Surrogate-model predictions

α-Al2O3 (R-3c), Li on Al's site next to Y on Al's site
functional: ML-DFT-HSE06
binding energy (positive if they attract) (between neutral defects): 0.74 eV

monoclinic HfO2 (P21/c), N on O's site next to Ni on Hf's site
functional: ML-DFT-HSE06
binding energy (positive if they attract) (Fermi level at the conduction band's bottom): -0.68 eV

diamond cubic Si (Fd-3m), vanadium interstitial complexed with the Cl interstitial
functional: surrogate DFT-HSE06
binding energy (positive if they attract) (Fermi level at the conduction band's bottom): 1.41 eV

h-BN (P63/mmc), Be on B's site next to Re on B's site
functional: estimated DFT-HSE06
binding energy (positive if they attract) (Be_B(-1) + Re_B(+2) → Be_B–Re_B(+1)): 2.13 eV